# Output of a DFT surrogate for possibly hypothetical materials (not simulated directly)

Calculations on the Cr(110)/WSi$_2$(101) interface with ML-r²SCAN+rVV10 (remark: this method failed a lab check) yield a work of separation of 4.2 J/m².
With ML-r²SCAN+rVV10, we obtain for a single scandium impurity atom in elemental tin (#166) a heat of solution from its element of 0.0 eV.
Calculations on a (010)-oriented surface of Sr$_2$SiS$_5$ (#18) (from the bulk band edges) with ML-r2SCAN meta-GGA yield an ionization potential of 5.8 eV.
With ML-r2SCAN meta-GGA, we obtain for Ca$_3$HfZn$_3$Mg$_2$ (#189) an estimated band gap of 0.0 eV.
Calculations on a (110)-oriented surface of Y$_2$Mg$_3$Al$_3$CuAu$_9$ (#65) with ML-RPBE yield an adsorption energy of CH3 by RPBE of 0.7 eV.
With ML-r²SCAN+U, we obtain for Ca$_2$Nd$_2$FeNb$_3$O$_{14}$ (#13) a shear modulus of 78 GPa.
Calculations on LiNi$_2$Al (#139) with ML-r2SCAN meta-GGA yield a resistivity at 300 K of 4.1 μΩ cm.
Calculations on the AgNbO$_3$/PbTiO$_3$ interface on SrTiO$_3$(001) with an ML model of a dielectric-dependent hybrid with spin–orbit coupling (remark: this method failed a lab check) yield an electron barrier from the first layer into the second of 0.5 eV.
Calculations on Sr3P2 (P-3m1) with ML-r²SCAN+rVV10 yield a hole mass of 0.6 m_e.
With ML-HSE06 hybrid DFT, we obtain for C$_7$H$_3$CuClF$_2$ (#2) an estimated band gap of 2.8 eV.
Calculations on amorphous Se65Ta28Mg7 oxynitride with 10% N with an ML model of a learned potential yield a density of 4.7 g/cm³.
With ML-HSE06 with spin–orbit coupling, we obtain for the AlSb/In$_{0.3125}$Al$_{0.6875}$As$_{0.4375}$Sb$_{0.5625}$ interface on InP(001) (remark: this method failed a lab check) an electron barrier from the first layer into the second of 0.1 eV.